Machine-learning estimates, not calculations

compound  space group  system  method  remark  transition level above valence band (+3/+1) [eV]
monoclinic HfO2  P21/c  Ba_Hf-Co_i pair  ML-estimated HSE  shallow levels aren't counted  0.81